Estimates, from a fitted model

compound | ML-estimated C12 [GPa]
Zn0.024Al0.776Co6.32W0.88, 170
Si0.95Pb0.05, 55
aluminum monoxide, 121
Mg0.2Li0.8 intermetallic, 12.6
Fe0.67Ni0.33 intermetallic, 109
Mn0.74Fe0.18Mg0.08Ga1.99O3.6S0.4, 110
Nb0.21V0.79 intermetallic, 130
Al3.5Pt0.5, 68